Neural-network predictions for possibly hypothetical materials (not first-principles results).

Formula, Functional, Remark, Volumetric mass density [g/cm3]
a-B0.38Zn0.32Al0.3O1.34, ML-r2SCAN+rVV10, a learned potential made the glass, 3.42